Estimates for ideal, clean interfaces

1. trigonal La2O3 (0001)/trigonal Nd2O2S (0001) stack: estimated r2SCAN+rVV10 ideal work of separation (W_sep) 2.08 J/m^2
2. hexagonal NbN (10-10)/orthorhombic BaPd (010) stack: estimated r2SCAN+rVV10 ideal work of separation (W_sep) 1.5 J/m^2
3. cubic Yb (111)/trigonal CaZn2As2 (10-11) stack: estimated r2SCAN+rVV10 (remark: this method failed a lab check: work of separation) ideal work of separation (W_sep) 1.15 J/m^2
4. cubic ZrMo2 (111)/rhombohedral PtTe (0001) stack: estimated r2SCAN+rVV10 ideal work of separation (W_sep) 2.48 J/m^2
5. P4/mmm NbIr(101) on P21212 As2SO6(001): estimated r2SCAN+rVV10 (remark: this method failed a lab check: work of separation) ideal work of separation (W_sep) 1.66 J/m^2
6. tetragonal FeNi (100)/hexagonal VB2 (10-11) stack: estimated r2SCAN+rVV10 ideal work of separation (W_sep) 3.95 J/m^2
7. P-3m1 Sc2C(0001) on R32 Ni3Se2(01-12): estimated r2SCAN+rVV10 ideal work of separation (W_sep) 2.34 J/m^2
8. cubic TmIn3 (100)/rhombohedral Y2C (0001) stack: estimated r2SCAN+rVV10 ideal work of separation (W_sep) 2.46 J/m^2
9. hexagonal C (0001)/rhombohedral LiRhO2 (10-14) stack: estimated r2SCAN+rVV10 (remark: this method failed a lab check: work of separation) ideal work of separation (W_sep) 0.64 J/m^2
10. Im-3m Cr(110) on Pm-3m ErMg(100): estimated r2SCAN+rVV10 ideal work of separation (W_sep) 2.73 J/m^2
11. tetragonal IrO2 (101)/rhombohedral GeTe (11-20) stack: estimated r2SCAN+rVV10 (remark: this method failed a lab check: work of separation) ideal work of separation (W_sep) 1.67 J/m^2
12. cubic CuAu3 (110)/hexagonal Ni3N (0001) stack: estimated r2SCAN+rVV10 ideal work of separation (W_sep) 3.18 J/m^2
13. P63/mmc Zr2N2S(0001) on P63mc ZnO(0001)A: estimated r2SCAN+rVV10 ideal work of separation (W_sep) 2.66 J/m^2
14. W (100) [Im-3m]/tetragonal BaSe3 (001) stack: estimated r2SCAN+rVV10 (remark: this method failed a lab check: work of separation) ideal work of separation (W_sep) 3.05 J/m^2
15. tetragonal NbP (101)/cubic SrF2 (110) stack: estimated r2SCAN+rVV10 (remark: this method failed a lab check: work of separation) ideal work of separation (W_sep) 0.56 J/m^2
16. hexagonal Ti2InN (0001)/tetragonal Ag2ZnSnS4 (103) stack: estimated r2SCAN+rVV10 (remark: this method failed a lab check: work of separation) ideal work of separation (W_sep) 3.89 J/m^2
17. TaN (11-20) [P-6m2]/hexagonal SrAgP (0001) stack: estimated r2SCAN+rVV10 (remark: this method failed a lab check: work of separation) ideal work of separation (W_sep) 2.21 J/m^2
18. cubic HfN (100)/orthorhombic Sr3SiO (010) stack: estimated r2SCAN+rVV10 (remark: this method failed a lab check: work of separation) ideal work of separation (W_sep) 1.24 J/m^2
19. hexagonal Ti3SiC2 (10-12)/cubic CdSe (100) stack: estimated r2SCAN+rVV10 (remark: this method failed a lab check: work of separation) ideal work of separation (W_sep) 1.24 J/m^2
20. cubic NdB6 (111)/trigonal Ti2O (10-10) stack: estimated r2SCAN+rVV10 ideal work of separation (W_sep) 4.03 J/m^2
21. orthorhombic Nb2B3 (010)/hexagonal CdBr2 (0001) [4H polytype] stack: estimated r2SCAN+rVV10 (remark: this method failed a lab check: work of separation) ideal work of separation (W_sep) 0.83 J/m^2
22. orthorhombic NdRhO3 (100)/hexagonal GaN (11-20) stack: estimated r2SCAN+rVV10 ideal work of separation (W_sep) 2.02 J/m^2
23. LaB6 (111) (calcium hexaboride structure)/Au (001) interface: estimated r2SCAN+rVV10 (remark: this method has passed no lab check, and failed one on pairs that react) separation work 1.78 J/m^2
24. P6/mmm TaB2(10-11) on P63/mmc Cd(10-10): estimated r2SCAN+rVV10 ideal work of separation (W_sep) 1.59 J/m^2